Surrogate-model predictions

Compound & Theory & Remark & W$_{sep}$ [J m-2] \\
\hline
Pm-3m Ni3Si(111) on Fm-3m Li2Se(111) & ML-estimated r2SCAN+rVV10 & this method failed a lab check: work of separation & 0.76 \\
hexagonal GaN(11$\bar{2}$0) on cubic Cu$_{3}$NbS$_{4}$(110) & ML-estimated r2SCAN+rVV10 & - & 0.86 \\
B32 LiGa(111) on orthorhombic Ag$_{3}$Sn(100) & ML-estimated r2SCAN+rVV10 & - & 1.12 \\
Fm-3m Rh(111) on I41/a SrWO4(001) & ML-estimated r2SCAN+rVV10 & this method failed a lab check: work of separation & 0.87 \\
orthorhombic CaSc$_{2}$O$_{4}$(001) on tetragonal PtS(110) & ML-estimated r2SCAN+rVV10 & - & 1.35 \\
trigonal Sc$_{2}$C(0001) on fluorite-type PtIn$_{2}$(111) & ML-estimated r2SCAN+rVV10 & - & 2.29 \\
orthorhombic PtSi(011) on orthorhombic PtGe$_{2}$(110) & ML-estimated r2SCAN+rVV10 & - & 1.94 \\
Nowotny–Juza LiZnN(110) on HfO$_{2}$(001) [Pbca] & ML-estimated r2SCAN+rVV10 & - & 1.7 \\
fcc Cu(111) on rhombohedral CrGeTe$_{3}$(0001) & ML-estimated r2SCAN+rVV10 & this method failed a lab check: work of separation & 0.94 \\
rhombohedral Pd$_{20}$Te$_{7}$(01$\bar{1}$2) on tetragonal V$_{3}$B$_{2}$(110) & ML-estimated r2SCAN+rVV10 & - & 4.26 \\
hexagonal Hf$_{5}$Al$_{3}$N(10$\bar{1}$0) on tetragonal TiH$_{2}$(101) & ML-estimated r2SCAN+rVV10 & - & 2.51 \\
rhombohedral Ti$_{5}$Al$_{2}$C$_{3}$(0001) on trigonal HfSe$_{2}$(0001) & ML-estimated r2SCAN+rVV10 & this method failed a lab check: work of separation & 2 \\
tetragonal Co$_{2}$B(110) on tetragonal BaMoO$_{4}$(101) & ML-estimated r2SCAN+rVV10 & this method failed a lab check: work of separation & 1.12 \\
face-centered cubic Al(100) on cubic LaB$_{6}$(111) & ML-estimated r2SCAN+rVV10 & - & 1.37 \\
cubic ZrC(100) on monoclinic Sc$_{2}$Si$_{2}$O$_{7}$(110) & ML-estimated r2SCAN+rVV10 & this method failed a lab check: work of separation & 1.48 \\
orthorhombic YSi(010) on TaN(10$\bar{1}$1) [P$\bar{6}$m2] & ML-estimated r2SCAN+rVV10 & - & 3.19 \\